Machine-learning estimates, not calculations

BiTi8O7(010)/Ti2GaN(0001) interface
functional: surrogate r2SCAN+rVV10
work of separation W_sep: 3.3 J m-2

CuS(0001)/trigonal La2O3(0001) interface
functional: surrogate r2SCAN+rVV10
remark: this method failed a lab check: work of separation
work of separation W_sep: 1 J m-2

ruthenium diboride-type OsB2(210) covered by Al(001)
functional: surrogate r2SCAN+rVV10
remark: this method has passed no lab check, and failed one on pairs that react
work of separation W_sep: 2.7 J m-2

Pnma YScO3(001) on Pbam Bi2Al4O9(010)
functional: surrogate r2SCAN+rVV10
work of separation W_sep: 0.6 J m-2

Ag2F(01-11)/Ag3Sn(100) interface
functional: surrogate r2SCAN+rVV10
work of separation W_sep: 1.3 J m-2

CuAl2(110)/monoclinic MoO2(010) interface
functional: surrogate r2SCAN+rVV10
work of separation W_sep: 2.3 J m-2

P-43m Cu3VSe4(100) on P4mm BaTiO3(100)
functional: surrogate r2SCAN+rVV10
work of separation W_sep: 1 J m-2

Ni2Si(101)/Cu3Sn(021) interface
functional: surrogate r2SCAN+rVV10
work of separation W_sep: 2.8 J m-2

V5Si3(100)/V(100) interface
functional: surrogate r2SCAN+rVV10
work of separation W_sep: 4.8 J m-2

BaNb7O9(001)/TiSb2(110) interface
functional: surrogate r2SCAN+rVV10
work of separation W_sep: 1 J m-2

Cr(110)/Bi2O2Te(103) interface
functional: surrogate r2SCAN+rVV10
remark: this method failed a lab check: work of separation
work of separation W_sep: 2.5 J m-2

TaP(101)/cubic GeTe(110) interface
functional: surrogate r2SCAN+rVV10
remark: this method failed a lab check: work of separation
work of separation W_sep: 1.6 J m-2